| Formula | Symmetry | Method | Vibrational free energy (298 K) [meV/atom] |
|---|---|---|---|
| Sc1 Sr1 | Pmmm, #47 | ML-r2SCAN | -55 |